Neural-network predictions for possibly hypothetical materials

compound, symmetry, functional, formation energy [eV per atom]
YScNiGe2, I-4m2, ML-r2SCAN, -0.8